| Compound | Symmetry | System | Method | Remark | Result |
|---|---|---|---|---|---|
| FeSbTe | P21/c | V_Fe, in the growth that favours it most | ML-r2SCAN with HSE06 band edges | further charges may be stable | E_form (EF at midgap) 1.3 eV |
| Sn2ZnMgAs4 | C2 | Mg_Sn, in the growth that favours it most | ML-r2SCAN+rVV10 with HSE06 band edges | further charges may be stable | E_form (EF at midgap) 1.3 eV |
| In4CdP4Se | R3m | N_Se, in the growth that favours it most | ML-r2SCAN+rVV10 with HSE06 band edges | further charges may be stable | E_form (EF at midgap) 2.2 eV |
| Ag2Al2TeSe3 | C2 | N on Se's site, in the growth that favours it most | ML-r2SCAN+rVV10 with HSE06 band edges | further charges may be stable | E_form (EF at midgap) 2.2 eV |
| SnAl8Se6S | P63mc | Mg_Al, in the growth that favours it most | ML-r2SCAN+rVV10 with HSE06 band edges | further charges may be stable | E_form (EF at midgap) 1.0 eV |
| Sr2BiSbO6 | C2/m | Bi vacancy, in the growth that favours it most | ML-r2SCAN with HSE06 band edges | further charges may be stable | E_form (EF at midgap) -0.2 eV |
| Cu2MgSiSeS3 | Cm | Li on Mg's site, in the growth that favours it most | ML-r2SCAN with HSE06 band edges | further charges may be stable | E_form (EF at midgap) -0.4 eV |
| Sr6CaHfB6O18 | R-3 | Li_Ca, in the growth that favours it most | ML-r2SCAN with HSE06 band edges | further charges may be stable | E_form (EF at midgap) 0.1 eV |
| MoP2 | P-6m2 | Si_P | an ML model of the study of a defect (r2SCAN, against HSE06's band edges) | further charges may be stable | defect formation energy at mid-gap under the most favorable growth conditions 0.5 eV |
| In3BiTe6 | P3m1 | Te_In, in the growth that favours it most | ML-r2SCAN with HSE06 band edges | further charges may be stable | E_form (EF at midgap) 0.8 eV |
| BaCu2GeS4 | Pmn21 | Ba_Cu, in the growth that favours it most | ML-r2SCAN with HSE06 band edges | further charges may be stable | E_form (EF at midgap) 2.6 eV |
| ZnTe | F-43m | Sb_Te | an ML model of the study of a defect (r2SCAN, against HSE06's band edges) | further charges may be stable | defect formation energy at mid-gap under the most favorable growth conditions 0.1 eV |
| Y2SrS4 | Pnma | Ca_Y, in the growth that favours it most | ML-r2SCAN with HSE06 band edges | further charges may be stable | E_form (EF at midgap) 0.1 eV |
| AlPS4 | I-4 | Zn on Al's site, in the growth that favours it most | ML-r2SCAN with HSE06 band edges | further charges may be stable | E_form (EF at midgap) 0.3 eV |
| Ag2MgSiTe4 | I-42m | Al on Si's site | an ML model of the study of a defect (r2SCAN+rVV10, against HSE06's band edges) | further charges may be stable | defect formation energy at mid-gap under the most favorable growth conditions 0.0 eV |
| ZnO | Fm-3m | interstitial Bi | an ML model of the study of a defect (r2SCAN, against HSE06's band edges) | further charges may be stable | defect formation energy at mid-gap under the most favorable growth conditions 5.7 eV |
| Ba3TaAs3O | Pnma | Ti on Ta's site | an ML model of the study of a defect (r2SCAN+rVV10, against HSE06's band edges) | further charges may be stable | defect formation energy at mid-gap under the most favorable growth conditions 0.3 eV |
| Mg3GeO5 | Pmma | V_O, in the growth that favours it most | ML-r2SCAN with HSE06 band edges | further charges may be stable | E_form (EF at midgap) 1.5 eV |
| FeTeS | P21/c | Cl_S, in the growth that favours it most | ML-r2SCAN with HSE06 band edges | further charges may be stable | E_form (EF at midgap) 1.4 eV |
| GdB2O5H | P21 | V_B, in the growth that favours it most | ML-r2SCAN with HSE06 band edges | further charges may be stable | E_form (EF at midgap) 1.7 eV |
| Ga2Te3 | Fddd | interstitial Te, in the growth that favours it most | ML-r2SCAN+rVV10 with HSE06 band edges | further charges may be stable | E_form (EF at midgap) 1.0 eV |
| KRb2Cl3O6 | Pm | interstitial Cl, in the growth that favours it most | ML-r2SCAN with HSE06 band edges | further charges may be stable | E_form (EF at midgap) 1.9 eV |
| Ni3Cs2S4 | P63/mmc | F_S, in the growth that favours it most | ML-r2SCAN+rVV10 with HSE06 band edges | further charges may be stable | E_form (EF at midgap) 1.9 eV |
| ordered Mg0.75Cd0.25Se | P-43m | Cd_i, in the growth that favours it most | ML-r2SCAN+rVV10 with HSE06 band edges | further charges may be stable | E_form (EF at midgap) 1.3 eV |